Machine-learning estimates, not calculations

Q: What does ML-HSE06 give for K on Al's site next to interstitial F in α-Al2O3?
A: The binding energy (positive if they attract) (Fermi level at the valence band's top) is 0.93 eV.

Q: What does ML-HSE06 give for the Be_i defect adjacent to a single Li atom replacing Hf in monoclinic HfO2 (remark: shallow levels aren't counted)?
A: The location of ε(-1/-3) above the valence band edge is 5.38 eV.

Q: What does ML-predicted HSE06 give for substitutional Ta on the Zr site and C at an interstitial site side by side in monoclinic ZrO2 (remark: shallow levels aren't counted)?
A: The +2/+1 charge-state transition energy above the VBM is 2.78 eV.

Q: What does ML-HSE06 give for an extra Cr atom between lattice sites paired with the Zn-on-Si substitution at nearest-neighbour distance in 4H-SiC?
A: The defect-pair binding energy for Zn_Si(-2) + Cr_i(+1) → Zn_Si–Cr_i(-1) is 1.76 eV.

Task: estimate the surrogate HSE06 result for one Ga atom in an interstitial position with Ge occupying one Ga site as its nearest neighbour in wurtzite GaN (remark: shallow levels aren't counted).
Answer: +4/+2 level, VBM-referenced 1.35 eV

Task: estimate the estimated HSE06 result for Sc on the Al sublattice adjacent to the Ca-on-Al substitution in wurtzite AlN (remark: shallow levels aren't counted).
Answer: ε(+1/0) measured down from the conduction band edge 5.09 eV

Task: estimate the estimated HSE06 result for B on the Si site paired with a C_i interstitial in alpha-quartz SiO2 (remark: shallow levels aren't counted).
Answer: transition level above valence band (-1/-3) 6.75 eV

Q: What does estimated HSE06 give for a complex of substitutional Mg on the Zr sublattice and substitutional Zn on the Hf sublattice in Hf0.5Zr0.5O2 in hafnia's polar orthorhombic form, with Hf and Zr in alternate (001) planes?
A: The association energy for Mg_Zr(+1) + Zn_Hf(0) → Mg_Zr–Zn_Hf(+1) is 1.23 eV.